# Surrogate-model predictions for real and hypothetical materials

formula, symmetry, functional, energy of formation [eV per atom]
Rb8Te2H3O3, C2/m, ML-r²SCAN, -1.24